{"formula": "tetragonal Au2Pd6Ga6Al3Ba", "sg": "I4/mmm, tetragonal", "xc": "ML-r2SCAN meta-GGA", "C12 [GPa]": 85}
{"formula": "CsRbTe", "sg": "P-62m", "xc": "ML-r2SCAN meta-GGA", "ΔE to next CB [eV]": 0.67}
{"formula": "trigonal AuAg3In5Zn3Sr3", "sg": "P3m1, trigonal", "xc": "ML-r2SCAN meta-GGA", "imaginary part of the dielectric constant due to interband transitions at 3 eV": 8.7}
{"formula": "monoclinic CaLa4SeS2", "sg": "P2/m, monoclinic", "xc": "ML-r²SCAN+rVV10", "minimum unscreened ħω_p over polarizations [eV]": 2.06}
{"formula": "orthorhombic SnOF3", "sg": "P2_12_12_1, orthorhombic", "xc": "ML-r²SCAN+U and HSE06", "maximum e_31,f [C/m2]": 0.183}
{"formula": "tetragonal CaNi3Ba2Ge4", "sg": "P-4m2, tetragonal", "xc": "ML-r2SCAN meta-GGA", "minimum unscreened ħω_p over polarizations [eV]": 2.15}
{"formula": "monoclinic C14H9IN2O2", "sg": "P2_1, monoclinic", "xc": "ML-r²SCAN+rVV10", "ΔE to next CB [eV]": 0.00}
{"formula": "tetragonal LaPRhSb2", "sg": "I-4m2, tetragonal", "xc": "ML-r2SCAN meta-GGA", "reflectance at the dip [%]": 45.4}
{"formula": "Sc2Ni6B", "sg": "R-3m", "xc": "ML-r2SCAN meta-GGA", "imaginary part of the dielectric constant due to interband transitions at 2 eV": 26.7}
{"formula": "orthorhombic Au9Rh21Sc28Er", "sg": "Imma, orthorhombic", "xc": "ML-r2SCAN meta-GGA", "imaginary part of the dielectric constant due to interband transitions at 1.25 eV": 24.6}
{"formula": "tetragonal GaNi4V5", "sg": "P4/mmm, tetragonal", "xc": "ML-r2SCAN meta-GGA", "remark": "probably metallic, and in good metals electrons carry most of the heat", "minimum lattice thermal conductivity κ_min [W/m·K]": 1.38}
{"formula": "tetragonal PdSn4Mn3CeLa", "sg": "P-4m2, tetragonal", "xc": "ML-r2SCAN meta-GGA", "reflectance at the dip [%]": 43.5}
{"formula": "La2ScCu3", "sg": "P4/mmm", "xc": "ML-r2SCAN meta-GGA", "imaginary part of the dielectric constant due to interband transitions at 1 eV": 26.4}
{"formula": "tetragonal Zn6ZrHfLa2", "sg": "P4/mmm, tetragonal", "xc": "ML-r2SCAN meta-GGA", "ħω_p (max) [eV]": 3.06}
{"formula": "cubic AlGaMn2", "sg": "Fm-3m, cubic", "xc": "ML-r2SCAN meta-GGA", "absorption cross section per unit volume of a small sphere in water from 400 to 700 nm [μm²/μm³]": 17.8}
{"formula": "tetragonal Sr3PBrCl2", "sg": "P4/mmm, tetragonal", "xc": "ML-r²SCAN+rVV10", "ab-plane hole mass [mₑ]": 0.60}
{"formula": "monoclinic CuRbKP", "sg": "C2/m, monoclinic", "xc": "ML-r²SCAN + spin-orbit coupling", "spin splitting ΔE_VB [meV]": 0.00}
{"formula": "monoclinic Y2SF4", "sg": "C2/c, monoclinic", "xc": "ML-r²SCAN+U shifted to the HSE06 gap", "long-wavelength refractive-index anisotropy": 0.047}
{"formula": "triclinic dipotassium dimolybdate", "sg": "P-1, triclinic", "case": "300 K", "xc": "ML-r2SCAN meta-GGA", "phononic thermal diffusivity [mm²/s]": 0.46}
{"formula": "orthorhombic AlRb3As2", "sg": "Ibam, orthorhombic", "xc": "ML-r²SCAN+rVV10", "ΔE to next CB [eV]": 1.27}
{"formula": "rhombohedral SnGe3Te4", "sg": "R3m, rhombohedral", "case": "300 K", "xc": "ML-r²SCAN+rVV10", "median mean free path of heat carriers [nm]": 9.2}
{"formula": "tetragonal silicon(IV) sulfide", "sg": "I-42d, tetragonal", "case": "sulfur vacancy (V(S)), under the most favorable growth conditions for the defect", "xc": "ML-r²SCAN with HSE06 band edges", "remark": "further charges may be stable", "defect formation energy ΔH_D,q (q = +2, E_F = E_V) [eV]": -0.67}
{"formula": "rhombohedral ZnThAl2O6", "sg": "R3, rhombohedral", "xc": "ML-r²SCAN+rVV10", "Young's modulus [GPa]": 252}
{"formula": "hexagonal Ti4N2PAs", "sg": "P-6m2, hexagonal", "xc": "ML-r2SCAN meta-GGA", "imaginary part of the dielectric constant due to interband transitions at 5 eV": 8.8}
{"formula": "monoclinic ScGdNaKS4", "sg": "P2/m, monoclinic", "xc": "ML-HSE06 hybrid DFT", "estimated E_g (direct) [eV]": 2.98}
{"formula": "orthorhombic InCu3La2", "sg": "Fmmm, orthorhombic", "xc": "ML-r2SCAN meta-GGA", "C66 [GPa]": 16.6}
{"formula": "ScMg4Au2", "sg": "Cmmm", "xc": "ML-r2SCAN meta-GGA", "C33 [GPa]": 95}
{"formula": "triclinic AlTiSiN", "sg": "P1, triclinic", "xc": "ML-r2SCAN meta-GGA", "colour parameter L*": 76.4}
{"formula": "monoclinic dicesium carbonate", "sg": "C2/m, monoclinic", "xc": "ML-r²SCAN+rVV10", "vibrational zero-point energy [meV/atom]": 73.8}
{"formula": "tetragonal CrScBiO6", "sg": "P4_2nm, tetragonal", "xc": "ML-r²SCAN+U and HSE06", "n": 2.40}
{"formula": "monoclinic Ga2Cu2TeS3", "sg": "C2, monoclinic", "case": "nitrogen at the sulfur position (N(S)), under the most favorable growth conditions for the defect", "xc": "ML-r²SCAN with HSE06 band edges", "remark": "further charges may be stable", "defect formation energy ΔH_D,q (q = -1, E_F = E_V) [eV]": 2.57}
{"formula": "tetragonal CaAgIrLa2", "sg": "P4/mmm, tetragonal", "xc": "ML-r2SCAN meta-GGA", "imaginary part of the dielectric constant due to interband transitions at 1.25 eV": 23.8}